intermetallic Ni2FeCu3 in P4/mmm, #123; ML-r²SCAN; spectral width of the hyperbolic regime 0.000 eV
CdTcCl6 in C2/m; ML-r²SCAN+rVV10; effective hole mass for density of states calculations 5.1 m_0